Q: What does ML-HSE06+SOC give for Al0.1875Ga0.8125As0.25Sb0.75/Al0.5625Ga0.4375As0.25Sb0.75 on In0.875Al0.125P(001) (remark: this method failed a lab check)?
A: The hole barrier from Al0.1875Ga0.8125As0.25Sb0.75 into Al0.5625Ga0.4375As0.25Sb0.75 is 0.2 eV.